Estimates from a network trained on simulations for materials that may not exist (not calculations):

Compound; Symmetry; Method; Result
Cd2P3RbZn2; R-3m, No. 166; ML-r2SCAN; effective mass of holes 0.47 m₀
O44Sb8TeW7; P212121, No. 19; ML-r2SCAN; effective mass of holes 10.5 m₀
C6H6ClN (chloroaniline); Pnma, No. 62; ML-r²SCAN+rVV10; effective mass of holes 5.1 m₀
RbK3(TeO4)2; P-3m1; ML-r2SCAN; effective mass of holes 8.7 m₀
CdF9K3MgZn; P2/c, No. 13; ML-r2SCAN; effective mass of holes 3.6 m₀
BaS5Se3Sn2Zn3; P1, No. 1; ML-r²SCAN+rVV10; effective mass of holes 1.05 m₀
BHO3Rb2; Pnma, No. 62; ML-r2SCAN; effective mass of holes 5.8 m₀
C14H6Ag2F2FeO10; P-1, No. 2; ML-r²SCAN+rVV10; effective mass of holes 22.7 m₀
BaCoF5; P21, No. 4; ML-r²SCAN+U; effective mass of holes 22.3 m₀
Bi4Ge6O17Se; P1, No. 1; ML-r2SCAN; effective mass of holes 7.3 m₀
As2HgK4; R-3m, No. 166; ML-r²SCAN+rVV10; effective mass of holes 3.7 m₀
C15H16IVO; P-1, No. 2; ML-r²SCAN+rVV10; effective mass of holes 14.9 m₀
C17H15N3OS; P-1, No. 2; ML-r²SCAN+rVV10; effective mass of holes 9.5 m₀
Al2As2CaO7; R-3c, No. 167; an ML model of a calculation of effective masses (r²SCAN on HSE06's structure, without spin-orbit coupling); mean hole effective mass mh* 5.9 m₀
F8K2Mn; C2/m, No. 12; ML-r2SCAN; effective mass of holes 11.3 m₀
SnB3O6; P21/c; ML-r2SCAN; effective mass of holes 6.0 m₀